Properties predicted by machine learning for materials that may not exist (not simulated directly):

Compound & Space group & Theory & Electronic density of states at the Fermi level N(E_F) [per eV per atom] \\
\hline
orthorhombic SrCa5Pd6 & Cmmm & ML-r2SCAN meta-GGA & 0.282 \\
cubic Sr4In9Ge6C6 & Fm-3 & ML-r2SCAN meta-GGA & 0.194 \\
hexagonal InCTe & P-6m2 & ML-r2SCAN meta-GGA & 0.200 \\
Cu3Sn2Sb & P63/mmc & ML-r2SCAN meta-GGA & 0.352 \\
orthorhombic Sr2MnC3 & Cmcm & ML-r2SCAN meta-GGA & 0.198 \\
cubic Cr2In2Ga11Sn20 & Fd-3m & ML-r2SCAN meta-GGA & 0.291 \\
tetragonal Ag2MgAlSe4 & I-4 & ML-r2SCAN+rVV10 & 0.84 \\
orthorhombic Sr8In7Ga8CoPt8 & Amm2 & ML-r2SCAN meta-GGA & 0.416 \\
GaNi4S8 & F-43m & ML-r2SCAN meta-GGA & 0.333 \\
monoclinic Sr4RhPtAu2 & P2/m & ML-r2SCAN meta-GGA & 0.423 \\
monoclinic Ba3RhPd & P2_1/m & ML-r2SCAN meta-GGA & 0.629 \\
orthorhombic Zr5Al3Ga8Pd12Rh & Cmmm & ML-r2SCAN meta-GGA & 0.457 \\
monoclinic BaPtCuBi2 & P2_1/m & ML-r2SCAN+rVV10 & 0.344 \\
HfFeZn & P4/mmm & ML-r2SCAN meta-GGA & 0.632 \\
orthorhombic CrAgGe & Pnma & ML-r2SCAN meta-GGA & 0.223 \\
hexagonal Au2Al2Sn & P6_3/mmc & ML-r2SCAN meta-GGA & 0.265 \\
triclinic Sc2Mo2Rh8Pb6N3O3 & P1 & ML-r2SCAN meta-GGA & 0.316 \\
tetragonal Zr2AlNi3Ge4 & P-4m2 & ML-r2SCAN meta-GGA & 0.289 \\
Ca2CoIr3 & R-3m & ML-r2SCAN meta-GGA & 0.75 \\
orthorhombic Y3Au2Ga9 & Immm & ML-r2SCAN meta-GGA & 0.291 \\
MgHf2Rh & P4/mmm & ML-r2SCAN meta-GGA & 0.600 \\
triclinic Pt5Au4Al & P-1 & ML-r2SCAN meta-GGA & 0.457 \\
tetragonal HfTaGe2As2 & P4mm & ML-r2SCAN meta-GGA & 0.253 \\
monoclinic La2PtAuIn & P2_1/m & ML-r2SCAN meta-GGA & 0.611 \\
rhombohedral Mo6Co7 & R-3m & ML-r2SCAN meta-GGA & 0.91 \\
orthorhombic Ti4BeN2S & Cmmm & ML-r2SCAN meta-GGA & 0.426 \\
SrFeGa2 & Pmmn & ML-r2SCAN meta-GGA & 0.417 \\
tetragonal ZrPt7Si2 & I4/mmm & ML-r2SCAN meta-GGA & 0.229 \\
monoclinic Ca6Ga2C & P2_1/c & ML-r2SCAN meta-GGA & 0.568 \\
monoclinic Zr12Co4Cu9Re3Os & P2/m & ML-r2SCAN meta-GGA & 0.617 \\
rhombohedral Ca2Ni5Zn12 & R-3m & ML-r2SCAN meta-GGA & 0.455 \\
RhGeS4 & C2/m & ML-r2SCAN+rVV10 & 0.610 \\